Machine-learning estimates (not simulated directly)

[ML-r²SCAN with HSE06 band edges] CoP3 (Im-3), Te on P's site (remark: further charges may be stable): acceptor ionization energy (0/−1) = 0.19 eV
[ML-DFT (r2SCAN)] intermetallic LaNi4Ga8 (Cm, monoclinic): predicted band gap = 0.00 eV
[ML-DFT (r2SCAN)] AuCo on amorphous HfSiO4 (remark: a learned potential made the glass): W_sep (unrelaxed) = 0.33 J/m²
[ML-DFT (r2SCAN)] Sc2SiZn (C2): rigidity modulus = 54 GPa
[ML-DFT (r2SCAN)] AlGa7As2Au8S14 (I-4m2, tetragonal): rigidity modulus = 19.8 GPa
[ML-r²SCAN+rVV10] Rb6MgBr8 (Fm-3m): electron band mass = 0.41 m_0
[ML-DFT (r2SCAN)] intermetallic Nb3Pt (P-1, triclinic): bulk elastic modulus = 216 GPa
[ML-DFT (r2SCAN)] amorphous In44Al33Sn23 oxide (remark: a learned potential made the glass): static dielectric constant = 13.5